Learned estimates of DFT results

amorphous Ga21S55Sb24 / ML-r²SCAN+D3 (remark: a learned potential made the glass) / estimated gap without tail states: 1.7 eV